Learned estimates of DFT results (not calculations).

Q: What does ML-r²SCAN give for the (110) face of KAuTiNbO6 [F-43m, #216]?
A: The surface energy per unit area is 0.7 J/m^2.

Q: What does ML-r²SCAN give for the (10-11) face of tungsten oxide W3O [R-3c, #167]?
A: The surface energy per unit area is 2.1 J/m^2.